These calculated values have been blurred a little, so none is exact

zinc-blende BAs, O diffusing interstitially, charge state 0 / approximate DFT-r2SCAN / migration barrier (in all three dimensions): 2.02 eV
BeO in P63mc, Ru migration by the interstitial mechanism, wurtzite, charge +1, unpaired electrons: 1 / approximate DFT-r2SCAN / migration barrier (within the (0 0 1) plane): 1.18 eV
rock-salt TiC, H diffusing interstitially / approximate DFT-r2SCAN / migration barrier (in all three dimensions): 0.69 eV
ZnO in P63mc, Ge migration by the interstitial mechanism, wurtzite, charge +4 / approximate DFT-r2SCAN (remark: In r2SCAN a form with the displaced host atom further from the guest, or the host further rearranged, lies up to 0.5 eV below the lowest compact form) / migration barrier (within the (0 0 1) plane): 1.27 eV
β-Ga2O3, vacancy-assisted diffusion of substitutional S on O sites, charge state 0 / approximate DFT-r2SCAN / migration barrier (along [0 1 0]): 3.07 eV
zircon-type ZrSiO4, N diffusing interstitially, charge state +3 / approximate DFT-HSE06 / migration barrier (in all three dimensions): 2.76 eV
GaAs, vacancy-assisted diffusion of substitutional Zr on Ga sites, charge state -2 / approximate DFT-HSE06 / migration barrier (in all three dimensions): 2.04 eV
hexagonal BN, Cr diffusing interstitially, charge state 0 / approximate DFT-r2SCAN (remark: At the highest saddle the closed shell isn't the lowest electronic state; If the spin changes on the way, to 4 unpaired electrons, the barrier in r2SCAN could be as low as 0.35 eV; If the spin changes on the way, to 4 unpaired electrons, the barrier in HSE06 could be as low as 0.19 eV; If the spin changes on the way, to 2 unpaired electrons, the barrier in r2SCAN in the smaller cell could be as low as 1.31 eV) / migration barrier (within the (0 0 1) plane): 2.19 eV